Rough figures, taken from calculations and perturbed at random.

The approximate r2SCAN+rVV10 with HSE06 band edges number for the conduction band offset (BAs relative to La2O3) of the boron arsenide (110)/cubic lanthanum oxide (110) heterojunction is about -0.71 eV.
For Si on Zr's site next to Ti on Zr's site in monoclinic ZrO2 (P21/c), the approximate HSE06 binding energy of the complex (neutral pair from neutral constituents, positive if bound) is 0.3 eV.
Approximate r²SCAN predicts the (−2/−3) charge transition level above the VBM for the H_i-v_N complex in β-N4Si3 (P6_3/m) to be 4.94 eV.
The activation energy of the diffusion coefficient for vacancy-assisted diffusion of substitutional gallium on niobium sites in Nb (Im-3m, bcc), according to approximate r²SCAN, is about 3.37 eV.
Result for La on Hf's site next to Sr on Hf's site in monoclinic HfO2 (P21/c) (remark: the host may rearrange around La_Hf–Sr_Hf(0); the host may rearrange around Sr_Hf(0)), approximate HSE06 level, binding energy of the complex (neutral pair from neutral constituents, positive if bound): 0.66 eV.
The approximate LDA (VASP, on a learned potential's structure) data give the grain boundary segregation energy per defect for a Σ13(134) boundary in copper decorated with sulfur at interstitial void 1 as about -0.6 eV.
[approximate HSE06] The energy for In-site substitution in the In0.25Ga0.75N interior with respect to the main interfacial site for substitutional Sc on the Ga or In site at the In0.25Ga0.75N/GaN(0001) heterointerface (2.85×10¹⁴ cm⁻²) (remark: a nearly equal site gives another shift) is about 0.01 eV.
What does approximate HSE06 give for the binding energy of the complex (neutral pair from neutral constituents, positive if bound) of Zn on Ga's site next to a vacancy of Ga in zinc-blende GaAs (F-43m) (remark: Zn_Ga–v_Ga(0) can rearrange into a lower defect; the host may rearrange around Zn_Ga–v_Ga(0); Zn_Ga–v_Ga can rearrange into a lower defect; v_Ga can rearrange into a lower defect)? 0.52 eV.
The 3D migration barrier that approximate HSE06 assigns to migration of the silver interstitial in lithium tantalum oxide LiTaO3 (R3c, rhombohedral, 1+ charge state) is 1.86 eV.
Applied to thorium monophosphide (100)/TiW(100) [bcc (100)], approximate r2SCAN+rVV10 gives the work of interfacial separation as about 1.87 J/m^2.
For Sb_Si at the a-Ti0.62(Si,Ge)0.38/Si0.5Ge0.5 contact (sample 3, plane 1, site 1, neighbors: 3 Ti, 2 Ge, 1 Si), the approximate r2SCAN (VASP, relaxed, k points: 4, spin orbit: False) segregation energy relative to the bulk is about -1.23 eV.
Estimated (+4/+3) charge transition level above the VBM for the Si_Zr-N_O complex in monoclinic O2Zr (remark: N_O–Si_Zr(+4) has rearranged away from the named sites) (approximate PBE0): 1.4 eV.
For an interfacial Si impurity occupying the Al, Ga or In site in the In0.5Al0.5P-on-In0.5Ga0.5P(001) heterostructure (1.55×10¹⁴ cm⁻²), approximate HSE06 gives the energy for In-site substitution in the In0.5Ga0.5P interior with respect to the main interfacial site as 0.0 eV.
Modelling the zirconium silicate (100)/yttrium orthosilicate (10-1) heterojunction with approximate r2SCAN+rVV10 with HSE06 band edges, one finds that the conduction band offset (ZrSiO4 relative to Y2SiO5) is 0.0 eV.
The ΔE_seg (bulk Si → interface) for S incorporated on Ge or Si sites at the boundary between the Ge layer and the underlying Si(001) (0.84×10¹⁴ cm⁻²), according to approximate r²SCAN, is 0.0 eV.
